Surrogate-model predictions (not calculations)

* monoclinic Mn3Pd2 (space group P2/m), Pd–Mn exchange defect, charge: 0: ML-r²SCAN swap energy ΔE_swap for two nearby atoms 0.28 eV
* ScAgP2Se6 bilayer: ML-r2SCAN+rVV10 (remark: this method failed a lab check) work of adhesion 0.253 J m-2
* tetragonal Tm5Rh4Ge10 (space group P4/mbm): ML-r²SCAN ΔE_f -0.85 eV atom⁻¹
* Li(110) deposited on Ag2SiS3(10-1): ML-r2SCAN+rVV10 with HSE06 band edges (remark: this method failed a lab check) n-type SBH 0.32 eV
* BaMg2P2(0001)/CdTe(110) junction: ML-r2SCAN+rVV10 with HSE06 band edges barrier height for holes going from BaMg2P2 to CdTe 0.03 eV
* monoclinic Ca5Y2O8 (space group C2/m): ML-r²SCAN electron band mass 0.68 m₀
* orthorhombic AgPO2Cl2 (space group Pnma), (210) face: ML-r²SCAN IP 7.04 eV
* monoclinic Mg3Ni4Pt7 (space group C2/m): ML-r²SCAN estimated electronic band gap 0.00 eV
* BaSrBrN (space group R-3m): ML-r2SCAN+rVV10 effective hole mass 7.2 m₀
* Li2Mn9GeO12 (space group P4mm): ML-r2SCAN+U ΔE_f -1.97 eV atom⁻¹
* triclinic MgAlPO (space group P-1): ML-r2SCAN+rVV10 ΔE_f -1.78 eV atom⁻¹
* amorphous Ta61Nb22Hf17 oxynitride with 11% N: ML-r2SCAN+rVV10 (remark: a learned potential made the glass) Young's modulus E 107 GPa